Estimated by a model fitted to DFT

| compound | functional | remark | ideal work of separation [J m⁻²] |
|---|---|---|---|
| AlInN$_{2}$ (010) [wurtzite (10-10)] on TlBr (110) | ML-estimated r²SCAN+rVV10 | - | 1.3 |
| Hf (0001) on CuInS$_{2}$ (101) | ML-estimated r²SCAN+rVV10 | this method failed a lab check: work of separation | 3.19 |
| Zr$_{2}$Ni (110) on YMg (110) | ML-estimated r²SCAN+rVV10 | - | 2.44 |
| Hf (0001) on PdAs$_{2}$ (111) | ML-estimated r²SCAN+rVV10 | - | 3.71 |